Mn6RhPt in P4/mmm
functional: ML-r²SCAN
normalized volume derivative of the magnetic moment, (V/M)(dM/dV): 0.61